These calculated values have been blurred a little, so none is exact

Calculations on Si-site Mg complexed with Si-site Sc (Mg_Si–Sc_Si) in 4H-SiC with approximate HSE yield an E(+1/0) - E_VBM of 0.54 eV.

Calculations on substitutional Pt complexed with the H interstitial (Pt_Si–H_i) in Si with approximate HSE yield an E(+1/0) - E_VBM of -0.03 eV.

With approximate HSE, we obtain for an O-on-N antisite defect complexed with an O-on-N antisite defect (O_N–O_N) in sinoite (Si2N2O) (remark: the host may rearrange around O_N–O_N(0)) an E(+2/0) - E_VBM of 2.95 eV.

Calculations on Li on Zn's site next to a vacancy of Zn in InGaZnO4 (space group P2/m) (an ordered alloy) with approximate HSE (remark: the host may rearrange around Li_Zn–v_Zn(0)) yield an E(0/−2) - E_VBM of 1.92 eV.

Calculations on Hf-site La complexed with Zr-site La (La_Hf–La_Zr) in ordered Hf0.5Zr0.5O2 (space group Pc) (an ordered alloy) with approximate HSE yield an E(0/−2) - E_VBM of 0.98 eV.

Calculations on Ti-site Mg complexed with Ti-site Mg (Mg_Ti–Mg_Ti) in rutile TiO2 with approximate HSE (remark: sensitive to the host's soft mode; the host may rearrange around Mg_Ti–Mg_Ti(0); Mg_Ti–Mg_Ti(-4) may not be converged) yield an E(0/−4) - E_VBM of 0.69 eV.

Calculations on F on O's site next to a vacancy of Ge in alpha-quartz GeO2 (space group P3121) with approximate HSE (remark: F_O–v_Ge can rearrange into a lower defect) yield an E(0/−1) - E_VBM of 3.49 eV.

With approximate HSE, we obtain for Ti-site Fe complexed with an O vacancy (Fe_Ti–V_O) in antiferrodistortive TiSrO3 (remark: sensitive to the host's soft mode; the perfect host can distort, which the reference lacks) an E(+3/+2) - E_VBM of 0.38 eV.

Calculations on S-site Cl complexed with S-site O (Cl_S–O_S) in 2H-MoS2 (space group P63/mmc) with approximate HSE yield an E(+1/0) - E_VBM of 0.79 eV.

Calculations on Ga on As's site next to O on As's site in zinc-blende GaAs (space group F-43m) with approximate HSE yield an E(+1/0) - E_VBM of 0.48 eV.

Calculations on Al-site B complexed with Al-site Ca (B_Al–Ca_Al) in AlN with approximate HSE yield an E(0/−1) - E_VBM of 1.17 eV.

With approximate HSE, we obtain for Hf-site La complexed with the H interstitial (La_Hf–H_i) in baddeleyite-type HfO2 an E(+1/0) - E_VBM of 0.6 eV.